Estimates from a network trained on simulations (not simulated directly)

[ML-r2SCAN with hybrid band edges] amorphous Lu0.6V0.4O1.16N0.5 on 4H-SiC (remark: a learned potential made the glass; this method failed a lab check): electron tunneling barrier = -0.47 eV
[ML-DFT-r2SCAN] orthorhombic Nb3GaN6 in Pnma: average lattice thermal conductivity κL at 300 K without isotope scattering (Boltzmann transport equation, r2SCAN) = 4.6 W/(m·K)
[ML-r2SCAN+rVV10 with HSE06 band edges] R-3m YOF(0001) on Fm-3m GeTe(110): valence band offset (YOF relative to GeTe) = -3.20 eV
[ML-DFT-HSE06] amorphous Se23Ga4Te73 (remark: a learned potential made the glass): estimated electronic gap not counting tail states = 1.21 eV